* InGaP2(110) covered by YAu: ML-DFT-r2SCAN areal energy density of the interface -0.6 J m-2
* orthorhombic LiLaCO4 in Pnma, orthorhombic, (010) facet: ML-DFT-r2SCAN surface formation energy 0.7 J m-2
* film of NiTa on a-HfSiO4: ML-DFT-r2SCAN (remark: a learned potential made the glass; this method failed a lab check) Φ_m,eff 4.3 eV
* tetragonal LaCoIrSi2 in I-4m2, tetragonal: ML-DFT-HSE06 predicted band-gap energy 0.0 eV